ML estimates for possibly hypothetical materials (not simulated directly):

formula; symmetry; functional; result
CoC₂PO₄NH₆; P1̄, triclinic; ML-r2SCAN+rVV10, quasi-harmonic to first order; mean linear thermal expansion at 300 K by r2SCAN 15.4 10⁻⁶/K
lithium antimonate (LiSbO₃); R3c, rhombohedral; ML-DFT-r2SCAN; mean linear thermal expansion at 300 K 9.7 ppm/K
MgTa₂Pd₉; I4/mmm, tetragonal; ML-DFT-r2SCAN; mean linear thermal expansion at 300 K 10.3 ppm/K
Ni₆Al; R3̄m, rhombohedral; ML-r2SCAN, quasi-harmonic to first order; mean linear thermal expansion at 300 K by r2SCAN 11.2 10⁻⁶/K